# Approximate values from a learned model for real and hypothetical materials

[ML-HSE06 + spin-orbit coupling] Al0.9375Ga0.0625As0.5P0.5/Zn0.125Cd0.25Mg0.625S on ZnSe(001) (remark: this method failed a lab check): VBM of the first layer relative to the second layer = 1.59 eV
[ML-r²SCAN with HSE06 band edges] LaZn5 on BeTe(001) (remark: this method failed a lab check): electron barrier height = 1.43 eV
[ML-DFT-r2SCAN] Sc3AuO6 in P2/m: ε_inf = 5.33
[ML-DFT-r2SCAN] Ag3PbSb4O12 in R3m: predicted band gap Eg = 0.00 eV
[ML-r²SCAN with HSE06 band edges] AuPb2 on H-terminated diamond(001) (remark: this method failed a lab check): electron barrier height = 4.88 eV
[ML-DFT-r2SCAN] AgFeRh₄Se₈ in F4̄3m, no. 216: B0 = 91 GPa
[ML-DFT-r2SCAN] DyNi₂Si₂ in I4/mmm, no. 139 (remark: 4f levels left out): predicted band gap Eg = 0.00 eV
[ML-r²SCAN+rVV10] SnS₃ in P2₁/m, no. 11 (remark: without LO-TO splitting): ω_max(Γ) = 524 cm^-1
[ML-r²SCAN with HSE06 band edges] GaAlN2 in I-42d, O on N's site, in the growth that favours it most (remark: further charges may be stable): midgap formation energy = 0.31 eV
[ML-r²SCAN, quasi-harmonic to first order] Cu16MoW7 in I4/m: average linear CTE at room temperature (r2SCAN) = 9.7 ppm/°C
[ML-DFT-r2SCAN] NiGe₂O₆ in P6₃/mmc, no. 194 (remark: without LO-TO splitting): ω_max(Γ) = 798 cm^-1
[ML-DFT-r2SCAN] Sc2SbP in R-3m, (10-14) surface: surface formation energy = 0.64 J m⁻²
[ML-r²SCAN with HSE06's shift] amorphous Si46P25B22Ga7 oxide (remark: a learned potential made the glass; this method failed a lab check): predicted optical band gap (Tauc) = 6.99 eV
[ML-DFT-r2SCAN] a-InSeS (atomic ratio In:Se:S = 29:4:67) (remark: a learned potential made the glass): zero-frequency dielectric constant = 14.1
[ML-r²SCAN+rVV10 with HSE06 band edges] Ba(110) on Sr-ended SrHfO3(101) (orthorhombic perovskite structure): electron barrier height = 1.21 eV
[ML-DFT-r2SCAN] WB2 on AlGaAs2(001): specific interface energy γi = 1.85 J m⁻²